Machine-learning estimates, not calculations

ML-estimated r2SCAN run on Si, Zr_Si bound to a nearest-neighbour Si vacancy [-2], diamond-cubic finished: energy barrier for diffusion (excluding formation) = 2.23 eV
ML-predicted r2SCAN run on wurtzite BeO, -2 state of Te on interstitial sites finished: activation energy for migration = 2.14 eV
ML-estimated r2SCAN run on SiC [P63mc], Mn_Si bound to a nearest-neighbour Si vacancy with charge +2, 4H finished: diffusion barrier = 5.38 eV
ML-estimated HSE06 run on ZnS, I substituting S and migrating via a S vacancy, q = +1, zinc-blende finished: migration barrier = 2.82 eV
surrogate r2SCAN run on SiO2, interstitial P with charge +3, α-quartz finished: migration energy = 1.18 eV
ML-predicted r2SCAN run on ZnSe [F-43m], Sb migration by the interstitial mechanism, zinc-blende, charge +3 finished: rate-limiting migration barrier = 1.18 eV
ML-r2SCAN run on hafnon, HfSiO4, As on the O site paired with a O vacancy carrying total charge -1 finished: rate-limiting migration barrier = 4.02 eV
estimated r2SCAN run on diamond, Mg_C with a neighbouring V_C with charge -2 finished: diffusion barrier = 7.76 eV